Machine-learning estimates, not calculations

Q: What does ML-predicted hybrid DFT (HSE06) give for a defect pair of N at an interstitial site and a Cd-on-Ga substitution (N_i–Cd_Ga) in GaP?
A: The binding energy for Cd_Ga^{-} + N_i^{0} → (Cd_Ga–N_i)^{-} (positive = bound) is 0.16 eV.